Machine-learning estimates, not calculations

ML-predicted r2SCAN+rVV10 run on Cu(111) bonded to Co2Si-type Ni2Si(101) (remark: this method has passed no lab check, and failed one on pairs that react) finished: work of separation = 3.5 J/m²
ML-predicted r2SCAN+rVV10 run on TbHg(110) on TbMg(100) finished: work of separation = 2.1 J/m²
ML-predicted r2SCAN+rVV10 run on V(110) on ZrPtGe(100) finished: work of separation = 3.9 J/m²
ML-predicted r2SCAN+rVV10 run on P63/mmc Os(0001) on Pca21 HfO2(110) (remark: this method failed a lab check: work of separation) finished: work of separation = 2 J/m²